# ML estimates for known or invented materials (not calculations)

Crystal, Symmetry, System, Theory, Remark, Result
single-layer germanium selenide on a cadmium(0001) electrode, -, -, ML-r²SCAN+rVV10, -, unrelaxed work of adhesion 0.55 J/m²
aluminum nitride (10-10) contacted by lanthanum monoselenide, -, -, ML-r2SCAN, -, interfacial energy per unit area (γ_int) 1.80 J/m²
strontium(111)/aluminum fluoride (01−12) interface, -, -, ML-r²SCAN+rVV10 with HSE06 band edges, -, φ_Bn 1.99 eV
NaGaCr2O8, C2/m, -, ML-HSE06, -, high-frequency dielectric constant 3.39
ScP on 3C-SiC(001), -, -, ML-r²SCAN with HSE06 band edges, this method failed a lab check, φ_Bn 0.34 eV
K2SeO3, C2/m, -, ML-PBE0, -, estimated VBM–CBM gap 6.51 eV
CaMnFe2B2, P6/mmm, (20-21) facet, ML-r2SCAN, -, work function 3.39 eV
ordered TiS1.5Se0.5, P4mm, -, "ML-r²SCAN, from the Fermi surface", -, ⟨ħω_p⟩ 1.02 eV
V(110) on GeO2(110) (rutile structure), -, -, ML-r²SCAN+rVV10 with HSE06 band edges, -, φ_Bn 0.45 eV
C9H6AuClN3PS3, P-1, -, ML-r²SCAN+rVV10, -, estimated VBM–CBM gap 2.58 eV
Mg8Al, I4/mmm, (301) facet, ML-r2SCAN, -, E_ads(F) from r2SCAN -2.29 eV
Ni14Ru10Rh7Au5, P-4m2, -, ML-r2SCAN, -, modulus of rigidity (G) 97 GPa